Calculated results with some random noise added

m-hafnium oxide, W$_{\mathrm{Hf}}$-S$_{\mathrm{O}}$ associate | approximate HSE06 (remark: a level of S_O–W_Hf may be missing) | binding energy E$_b$ (isolated defects minus complex) for neutral pair from neutral constituents: 0.8 eV
2H-aluminum nitride, Si$_{\mathrm{Al}}$-Mg$_{\mathrm{Al}}$ associate | approximate HSE06 | binding energy E$_b$ (isolated defects minus complex) for Fermi energy at the valence band edge: 0.12 eV
wurtzite gallium nitride, H$_{\mathrm{i}}$-Mn$_{\mathrm{Ga}}$ associate | approximate HSE06 | binding energy E$_b$ (isolated defects minus complex) for Mn$_{\mathrm{Ga}}^{0}$ + H$_{\mathrm{i}}^{1+}$ ⇌ (Mn$_{\mathrm{Ga}}$–H$_{\mathrm{i}}$)$^{1+}$: 0.43 eV
WS2 in P63/mmc, Si migration by the interstitial mechanism, bulk 2H, charge 0 | approximate r2SCAN | migration barrier within the (0 0 1) plane: 0.57 eV